Estimates, from a fitted model

ML-estimated elastic constant C12 [GPa]
Nb₃.₂₂Pt₀.₇₈ is 139
S₂Te₄Ti₃ is 25.6
Al₂Li₉P₅ is 25.1
F₆Te is 4.23
Cu₂MnTi (Fm3̄m) is 107
Zr₀.₇Dy₀.₃C₀.₉₄ is 88
Dy₂S₇Zr₂ is 52
Rh3O (P63/mmc) is 188